Estimated by a model fitted to DFT

According to ML-HSE06 hybrid DFT, La on Hf's site next to Lu on Hf's site in HfO2 (Pca21) has a pairing energy (Fermi level at the host's own trapped hole's level, positive if bound) of 0.69 eV.